formula & space group & system & method & remark & result \\
\hline
glassy aluminum boron titanium oxide (Al$_{0.66}$B$_{0.23}$Ti$_{0.11}$O$_{1.555}$) & - & - & ML-r2SCAN+rVV10 & a learned potential made the glass & Young's modulus 130 GPa \\
Ca5Mg5Ag2Au12 & Cmmm & - & ML-r2SCAN & - & formation energy -0.64 eV/atom \\
tetragonal CuInSe$_2$(101)/orthorhombic ScAlN$_2$(010) [wurtzite (10-10)] heterostructure & - & - & ML-r2SCAN+rVV10 with HSE06 band edges & - & valence offset (film less substrate) 0.92 eV \\
MnCr3C4 & P4/mmm & neutral C vacancy, C-rich & ML-r2SCAN & - & formation energy -0.22 eV \\
CsAgFeSe$_2$ (cesium silver iron selenide) & P-43m & - & ML-r2SCAN & - & hole mass 1.93 m_e \\
a-SiO$_2$–Cu$_3$Sb interface & - & - & ML-r2SCAN & a learned potential made the glass; this method failed a lab check & effective work function 4.36 eV \\
P21/m TaS3(10-1) on Pmn21 AgCd2GaS4(100) & - & - & ML-r2SCAN+rVV10 with HSE06 band edges & this method failed a lab check & electron barrier 0.75 eV \\
Ba$_3$TeO$_6$ (barium orthotellurate) & P3$_2$21 & - & ML-HSE06 & - & predicted band gap 4.81 eV \\
Al$_{0.125}$Ga$_{0.875}$As$_{0.375}$Sb$_{0.625}$/InAsSb (12.5% Sb) heterojunction, coherently strained to (110)-oriented ZnS$_{0.375}$Te$_{0.625}$ & - & - & ML-HSE06 + SOC & this method failed a lab check & electron barrier from the first layer into the second -0.77 eV \\
Al$_8$As$_7$P & F-43m & v$_\text{As}$ center & ML-HSE06 & further charges may be stable & transition level above valence band (+1/0) 1.44 eV \\
CaMgAl$_2$Fe$_2$Ge$_4$ & R3m & - & ML-r2SCAN & - & bulk modulus 71 GPa \\
Ti2MnNiSi2 & Pmn21 & neutral Ni vacancy, Ni-rich & ML-r2SCAN & - & formation energy 2.15 eV \\
BaSrCuH$_4$F & Ama2 & - & ML-r2SCAN+rVV10 & - & bulk modulus 47.2 GPa \\
Tl$_3$InSb$_2$Te$_2$O$_4$ & P-3m1 & - & ML-r2SCAN & - & predicted band gap 0.34 eV \\
AgCd$_2$GaSe$_4$ (silver cadmium gallium selenide) & I-42m & - & ML-r2SCAN and r2SCAN+rVV10 & - & static dielectric constant 10.2 \\
glassy hafnium zirconium aluminum oxide (Hf$_{0.48}$Zr$_{0.38}$Al$_{0.14}$O$_{1.93}$) & - & - & ML-r2SCAN+rVV10 & a learned potential made the glass & formation energy -3.64 eV/atom \\